Approximate values from a learned model for known or invented materials (not simulated directly)

ML-HSE06 on a learned potential's paths run on PbBi2O4 in No. 81, diffusion of interstitial O, ion charge: 2, path: the easiest finished: diffusion barrier = 0.73 eV
ML-r2SCAN+rVV10 run on P-62m CaAgP (0001)/F-43m AlP (110) junction (remark: this method failed a lab check) finished: ideal work of separation = 0.96 J/m²
ML-r2SCAN+rVV10 with HSE06 band edges run on monolayer phosphorene on PdTe2 (remark: this method failed a lab check) finished: Schottky barrier height for electrons = 0.79 eV
ML-r²SCAN run on Mn3GeC in No. 140 finished: bulk modulus B_0 = 129 GPa
ML-RPBE run on (122)-oriented Ru3Co3B4 surface in No. 38 finished: adsorption energy of atomic hydrogen at the GGA-RPBE level = -0.45 eV
ML-r2SCAN+U run on (170)-oriented Rb3FeBr5 surface in No. 72, from the bulk band edges finished: valence band maximum below the vacuum level = 5.28 eV
ML-r²SCAN run on (110)-oriented ThMn2Si2B surface in No. 123 finished: surface energy per unit area = 1.74 J/m²
ML-r²SCAN run on Ca2Pd3SrSi4 in No. 115 finished: Drude plasma energy ħΩ_p = 4.62 eV
ML-r²SCAN run on Ba3NS4 in P3, neutral N vacancy, N-rich finished: energy of formation = 1.31 eV
ML-r2SCAN+rVV10 run on amorphous Te0.16Se0.84 (remark: a learned potential made the glass) finished: mass density = 4.52 g/cm³
ML-r2SCAN with HSE06's shift run on amorphous Al60Nb40 oxide (remark: a learned potential made the glass; this method failed a lab check) finished: estimated Tauc gap = 4.38 eV
ML-r2SCAN with HSE06 band edges run on 3C-SiC (001)/VPd3 interface (remark: this method failed a lab check) finished: Schottky barrier height for electrons = 0.70 eV